Task: estimate the ML-r2SCAN+rVV10 result for K₂P₂S₆ [Immm] (at 300 K).
Answer: wavenumber below which vibrational modes carry 90% of the heat current 214 cm-1

Task: estimate the ML-DFT (r2SCAN) result for Co₂B₉Pd₉Ru [Amm2].
Answer: cohesion energy 5.32 eV atom⁻¹